{"compound": "MoN6V5", "space_group": "#12", "system": "(10-1) face", "method": "ML-r2SCAN meta-GGA", "workfunction [eV]": 3.44}
{"compound": "NiWSiO6", "space_group": "P2", "method": "ML-r2SCAN and HSE06", "static dielectric constant": 15.5}
{"compound": "HgRbS3Y", "space_group": "#63", "method": "ML-HSEsol", "static dielectric constant": 13.1}
{"compound": "a-(HfO2)0.985(Y2O3)0.015", "method": "ML-r2SCAN+rVV10", "remark": "a learned potential made the glass", "ΔE_form [eV per atom]": -3.73}
{"compound": "Ni2TaTe3", "space_group": "#11", "system": "(10-1) face", "method": "ML-RPBE", "E_ads(O) from RPBE [eV]": 1.47}
{"compound": "Zn (0001)/TiO2-terminated SrTiO3 (001) (cubic perovskite type) stack", "method": "ML-r2SCAN+rVV10 with HSE06 band edges", "n-type Schottky barrier height [eV]": 0.25}
{"compound": "AsBiFNa", "space_group": "#1", "method": "ML-r2SCAN meta-GGA", "conduction-band effective mass [m_0]": 0.250}
{"compound": "BaLi2S2", "space_group": "#215", "method": "ML-r2SCAN meta-GGA", "clamped-ion permittivity ε∞ computed with the r2SCAN functional": 4.26}
{"compound": "CdHgTe2", "space_group": "#156", "system": "interstitial H", "method": "ML-r2SCAN+rVV10 with HSE06 band edges", "remark": "further charges may be stable", "trap level Et − Ev (1+/0) [eV]": 0.61}
{"compound": "Al3CuRh2", "space_group": "#164", "system": "neutral Cu vacancy, Cu-rich", "method": "ML-r2SCAN meta-GGA", "E_f [eV]": 0.06}
{"compound": "AlGaNa6Si10", "space_group": "#8", "method": "ML-r2SCAN meta-GGA", "modulus of rigidity [GPa]": 31.1}
{"compound": "Fe7Mg8Mn7O48Sr8W2", "space_group": "#221", "method": "ML-r2SCAN+U", "formation energy from the elements [eV per atom]": -2.42}
{"compound": "Ba4Np2O9Sr", "space_group": "#107", "method": "ML-r2SCAN meta-GGA", "estimated band gap [eV]": 0.98}
{"compound": "Au2Bi on a SiGe (110) substrate", "method": "ML-r2SCAN meta-GGA", "areal energy density of the interface [J/m2]": 0.47}
{"compound": "Hg3O6Te", "space_group": "#230", "system": "neutral O vacancy, O-rich", "method": "ML-r2SCAN meta-GGA", "E_f [eV]": 1.56}
{"compound": "2L-Bi4S3Se3", "method": "ML-r2SCAN+rVV10", "remark": "this method failed a lab check", "reversible work of separation per unit interface area [J/m2]": 0.286}